Estimated by a model fitted to DFT

We ran estimated HSE06 hybrid DFT on a Cr–B defect pair (Cr_{i}–B_{Hf}) in baddeleyite-type HfO2 (remark: shallow levels aren't counted) and found that its transition level above valence band (+3/+2) is 1.73 eV.